Q: What does ML-r2SCAN+rVV10 give for Hg3BeTe4 (I-42m) (at 300 K)?
A: The cutoff frequency for 50% of the phonon heat transport is 17.0 1/cm.